Predictions of a model fitted to DFT for known or invented materials (not simulated directly)

| formula | symmetry | functional | compression modulus [GPa] |
|---|---|---|---|
| SnW2Se6 | Pc | ML-r2SCAN+rVV10 | 36.4 |
| InBiS3 | C2/m | ML-r2SCAN+rVV10 | 39.3 |